Estimates from a network trained on simulations (not first-principles results):

Crystal, Symmetry, System, Theory, Remark, Result
Ag2Ba6Ni (011), Amm2, -, ML-r²SCAN+rVV10, -, work function 2.39 eV
Br2F4Na2Ru, Fmmm, -, ML-r²SCAN+rVV10, -, energy of formation -1.95 eV/atom
B7Ba9F2Li5O21, P1, -, ML-DFT (r2SCAN), -, shear modulus 31.1 GPa
Al2Fe4TiW (111), I41/amd, from the bulk band edges, ML-DFT (r2SCAN), -, ionization energy 4.26 eV
CO4Si, P3121, -, ML-DFT (r2SCAN), -, shear modulus 37.3 GPa
F12ORb2Zr3, R-3m, -, ML-DFT (r2SCAN), -, hole mass 24.7 m_e
MgTe, Fm-3m, tellurium vacancy (V_Te), ML-r²SCAN with HSE06 band edges, further charges may be stable, transition level above valence band (+1/0) 1.26 eV
O5Pb4Sr, P4/n, -, ML-HSEsol, -, static permittivity 11.6
amorphous As47Si53, -, -, an ML model of a learned potential, -, density 3.83 g/cm³
silicon titanium oxide glass (Ti/(Si+Ti) = 0.04), -, -, an ML model of a learned potential, -, density 2.17 g/cm³
NpSb8Ta4 (0001), P63/mmc, -, ML-DFT (r2SCAN), -, surface energy 0.75 J/m2
BaO4Sn3 (0001), R3m, from the bulk band edges, ML-DFT (r2SCAN), -, ionization energy 4.28 eV